All values below are estimates from a machine-learned model of what the named method would give, not calculations or measurements. Some random noise has been added.

Next is a cluster of one C and one Ga substituted next to a vacancy in diamond cubic Si (Fd-3m), where estimated HSE06 puts the total association energy (energy released when the vacancy and all dopants come together, all species neutral) at 2.0 eV.
For reference, the estimated r²SCAN+rVV10 interfacial work of separation for an interface holding 6.2 atoms/nm² of B between Sn(100) and B-ended ZrB<sub>2</sub>(0001) (remark: this method has passed no lab check, and failed one on pairs that react) is about 1.57 J/m².
The estimated HSE06 result for the binding energy (positive if they attract) (between neutral defects) of a defect pair of substitutional C and substitutional Co in diamond cubic Si is 0.39 eV.
This section concerns the RhGe (MnP type)/SiGe(110) interface with interstitial vanadium (remark: an idealized interface), whose minimum segregation energy (interface minus semiconductor interior, at the most favourable site) in estimated r²SCAN is -1.7 eV.
According to estimated HSE06, the full dissociation energy (cost of separating the cluster into a vacancy and individual dopants, all neutral) for a vacancy whose nearest neighbours include one Ge and two Sn in diamond cubic Si equals 2.3 eV.
For an extra Mn atom between lattice sites at the Ti/Si(110) interface (remark: an idealized interface), the estimated r²SCAN energy of segregation (dopant at the optimal interface site minus dopant in the semiconductor) is -3.4 eV.
For an interstitial zinc atom adjacent to an interstitial zirconium atom in GaAs, we find the estimated HSE06 binding energy for neutral pair from neutral constituents (energy cost of separating the pair) to be 0.67 eV.
For the interfacial segregation energy (energy at the preferred interface site, taking the semiconductor interior as zero) of Bi on the Si sublattice at an interface site in the ZrSi/Si(110) stack (remark: an idealized interface), estimated r²SCAN yields -0.90 eV.
Going by estimated r²SCAN+rVV10, the relaxed separation work for the Pt<sub>3</sub>Sn(111)/AlF<sub>3</sub>(01-12) interface with Cl at a dose of 3.5e14 cm^-2 (remark: this method failed a lab check: a work of adhesion's change between two substrates) should be 0.55 J/m².
The estimated r²SCAN functional places the relaxed work of separation (cost per unit area of detaching the film, with the impurity on the more favourable face) for a film of Pb(111) on La<sub>2</sub>SiO<sub>5</sub>(100) with 6.7e14 atoms/cm² of C at the interface (remark: not checked against measurements) at 0.06 J/m².
The estimated r²SCAN+rVV10 prediction for the relaxed work of separation (cost per unit area of detaching the film, with the impurity on the more favourable face) of a layer of CuAu(101) on a substrate of C54-structured TiSi<sub>2</sub>(111) with 3.0e14 Mg atoms per square centimetre sandwiched between them (remark: this method has passed no lab check, and failed one on pairs that react) is 2.2 J/m².
The estimated r²SCAN data give the segregation energy for Al on the Si sublattice at the boundary between Si(001) and a film of Nb<sub>3</sub>Ge (remark: an idealized interface) as about -1.2 eV.
The estimated r²SCAN functional places the minimum segregation energy (interface minus semiconductor interior, at the most favourable site) for C at a site normally held by Si at the junction of CaSi and Si(110) (remark: an idealized interface) at -0.68 eV.
The estimated HSE06 data give the complex binding energy (neutral defects, isolated defects minus complex) for a complex of Li replacing Zn and a Cl interstitial defect in B4 zinc oxide as about 1.6 eV.
